Crystal; Symmetry; Case; Method; Remark; Result
CdHg2S4Zn; #121; -; ML-HSE06 hybrid DFT; -; high-frequency relative permittivity 6.39
BrF4Na; #140; -; ML-r2SCAN meta-GGA; -; effective hole mass 16.2 mₑ
In0.375Ga0.625As/In0.875Ga0.125P grown on In0.1875Ga0.8125As(001); -; -; ML-HSE06 with spin–orbit coupling; this method failed a lab check; valence band offset (In0.375Ga0.625As relative to In0.875Ga0.125P) 0.47 eV
B13Sc2; #166; (0001) surface plane; ML-r2SCAN meta-GGA; -; E_surf 2.34 J m⁻²
PrSrInSe4; Ama2; -; ML-HSE06 hybrid DFT; -; high-frequency relative permittivity 6.22
β-Al0.75Ga1.25O3/β-Al0.25In0.25Ga1.5O3 grown on β-Al0.5Ga1.5O3(010); -; -; an ML model of a dielectric-dependent hybrid with spin–orbit coupling; this method failed a lab check; conduction band offset (β-Al0.25In0.25Ga1.5O3 relative to β-Al0.75Ga1.25O3) -0.84 eV
melt-quenched amorphous Sn0.39In0.24Si0.23Zr0.14O1.88; -; -; ML-r2SCAN with HSE06's shift; "a learned potential made the glass; this method failed a lab check"; estimated optical gap E_opt from Tauc extrapolation 3.33 eV
melt-quenched amorphous Nb0.67Hf0.33O2.33; -; -; ML-r2SCAN with HSE06's shift; "a learned potential made the glass; this method failed a lab check"; estimated optical gap E_opt from Tauc extrapolation 4.25 eV
melt-quenched amorphous aluminum lanthanum barium oxynitride (La/(Al+La+Ba) = 0.3, Ba/(Al+La+Ba) = 0.1, N/(N+O) = 0.1); -; -; ML-r2SCAN meta-GGA; a learned potential made the glass; low-frequency dielectric constant 14.4
Cs2RbNa6Tl3F12; Pc; -; ML-HSE06 hybrid DFT; -; estimated bandgap energy 4.81 eV
C12H13Cl3Te; #4; -; ML-r2SCAN+rVV10; -; effective hole mass 5.4 mₑ
O12P2SiSn3; #1; (100) surface plane; ML-r2SCAN meta-GGA; -; E_surf 0.57 J m⁻²